Machine-learning estimates, not calculations

monoclinic ZrO2, Ge-on-Zr substitution immediately neighbouring an interstitial Mn atom; ML-estimated HSE06 (remark: shallow levels aren't counted); location of ε(+3/+2) above the valence band edge 1.99 eV
wurtzite AlN, complex of a potassium interstitial and an extra, interstitial potassium atom; ML-estimated HSE06 (remark: shallow levels aren't counted); ε(+2/0) referenced to the valence band edge 4.72 eV
4H-CSi, pair made of Cr at an interstitial site and vanadium at an interstitial site; estimated HSE (remark: shallow levels aren't counted); transition level above valence band (+3/+2) 0.75 eV
sinoite (Si2N2O), Ca_Si-V_O complex; ML-predicted HSE06 (remark: shallow levels aren't counted); -1/-2 level relative to the VBM 3.64 eV
wurtzite ZnO [P63mc], extra, interstitial Zn atom beside Mo replacing a Zn atom; ML-predicted HSE06 (remark: shallow levels aren't counted); ε(+5/+4) − E_V 0.2 eV
β-Ga2O3, one Ag atom in place of a host Ga atom with an empty O lattice site as its nearest neighbour; surrogate HSE06 (remark: shallow levels aren't counted); transition level above valence band (+1/0) 1.12 eV
alpha-Al2O3 [R-3c], complex of a Cl_O substitution and a C atom at an interstitial site; surrogate HSE06 (remark: shallow levels aren't counted); E(+3/+2) − E_VBM 2.14 eV
bulk 2H-MoS2, Y at a site normally held by Mo and the Sn-on-Mo substitution side by side; ML-HSE06 (remark: shallow levels aren't counted); transition level above valence band (-1/-2) 0.53 eV